# Output of a DFT surrogate

Crystal; Symmetry; Case; Method; Result
Lu₄Re₂P₂H₅NO₁₃; P4̄2m; T = 300 K; ML-r²SCAN; κL (isotopically pure) 3.00 W/m-K
CsRb3Sc8N4O8; P21; -; ML-r²SCAN; Tr(κL)/3 of the isotopically pure material at 300 K (BTE, r2SCAN functional) 2.88 W/m-K
Sn2Si2AsP3; C2; -; ML-r²SCAN; Tr(κL)/3 of the isotopically pure material at 300 K (BTE, r2SCAN functional) 15.1 W/m-K
BaZrNb2O8; P-3m1; at 300 K; ML-r²SCAN; κL (isotopically pure) 1.53 W/m-K
BSF; R3m; at 300 K; ML-r2SCAN+rVV10; κL (isotopically pure) 21.8 W/m-K
Mg₂SnGeSe₄; I4̄; -; ML-r²SCAN; Tr(κL)/3 of the isotopically pure material at 300 K (BTE, r2SCAN functional) 2.17 W/m-K
Lu18HfNb2W3O43; P-1; -; ML-r²SCAN; Tr(κL)/3 of the isotopically pure material at 300 K (BTE, r2SCAN functional) 3.12 W/m-K
SrPbS₂; P2₁/c; T = 300 K; ML-r2SCAN+rVV10; κL (isotopically pure) 1.81 W/m-K
ZnNb₆O₁₆; P1; temperature: 300; ML-r²SCAN; Tr(κL)/3 of the isotopically pure material at 300 K (BTE, r2SCAN functional) 3.04 W/m-K
fairfieldite (Ca₂Mn(PO₄)₂·2H₂O); -; T = 300 K; ML-r2SCAN+U; κL (isotopically pure) 3.3 W/m-K
Y₄N₂Te₃; C2/m; T = 300 K; ML-r²SCAN; κL (isotopically pure) 3.4 W/m-K
CaMg₃O₄; Pmmm; T = 300 K; ML-r²SCAN; κL (isotopically pure) 10.6 W/m-K
BeNiTi₂O₆; R3; T = 300 K; ML-r2SCAN+U; κL (isotopically pure) 10.5 W/m-K
Mg2Sn; Fm-3m; at 300 K; ML-r²SCAN; κL (isotopically pure) 8.7 W/m-K
Zn₂In₆Sn₂AsP₉; C2; -; ML-r2SCAN+rVV10; Tr(κL)/3 of the isotopically pure material at 300 K (BTE, r2SCAN functional) 29.1 W/m-K
FeSb₃O₆; Cm; T = 300 K; ML-r2SCAN+rVV10; κL (isotopically pure) 1.84 W/m-K
Rb₃LiNb₄Al₂Te₃O₂₄; R3; T = 300 K; ML-r²SCAN; κL (isotopically pure) 2.84 W/m-K
Mg₂Ge₃O₈; C2/m; -; ML-r²SCAN; Tr(κL)/3 of the isotopically pure material at 300 K (BTE, r2SCAN functional) 18.5 W/m-K
Ba₂SrAu₂Al₂O₅; I2₁2₁2₁; temperature: 300; ML-r²SCAN; Tr(κL)/3 of the isotopically pure material at 300 K (BTE, r2SCAN functional) 0.90 W/m-K
MnSe; P63mc; -; ML-r²SCAN; Tr(κL)/3 of the isotopically pure material at 300 K (BTE, r2SCAN functional) 9.9 W/m-K
RaC₄O₄; I4/mcm; T = 300 K; ML-r²SCAN; κL (isotopically pure) 3.3 W/m-K
KNaO₂; Cmcm; -; ML-r²SCAN; Tr(κL)/3 of the isotopically pure material at 300 K (BTE, r2SCAN functional) 2.97 W/m-K
AgAuSc₂O₄; P6̄m2; T = 300 K; ML-r²SCAN; κL (isotopically pure) 17.8 W/m-K
palladium monosulfide; P4₂/m; -; ML-r²SCAN; Tr(κL)/3 of the isotopically pure material at 300 K (BTE, r2SCAN functional) 21.7 W/m-K
sodium metatantalate; P2/m; T = 300 K; ML-r²SCAN; κL (isotopically pure) 4.4 W/m-K
Cs₂KAlB₄Te₄S₅; I4̄m2; -; ML-r2SCAN+rVV10; Tr(κL)/3 of the isotopically pure material at 300 K (BTE, r2SCAN functional) 0.58 W/m-K
Ca3CuO4; Pn-3; -; ML-r²SCAN; Tr(κL)/3 of the isotopically pure material at 300 K (BTE, r2SCAN functional) 7.9 W/m-K
Si₂As₂P₃N₃; R3̄; T = 300 K; ML-r2SCAN+rVV10; κL (isotopically pure) 40 W/m-K
Li2BiS3; P-1; -; ML-r2SCAN+rVV10; Tr(κL)/3 of the isotopically pure material at 300 K (BTE, r2SCAN functional) 1.11 W/m-K
BaAc₂MnS₅; I4/mcm; temperature: 300; ML-r2SCAN+rVV10; Tr(κL)/3 of the isotopically pure material at 300 K (BTE, r2SCAN functional) 1.17 W/m-K
Ag₂B₂SeS₃; P1̄; T = 300 K; ML-r²SCAN; κL (isotopically pure) 0.77 W/m-K
CaLaAgTe₂Se; Cmcm; T = 300 K; ML-r2SCAN+rVV10; κL (isotopically pure) 1.24 W/m-K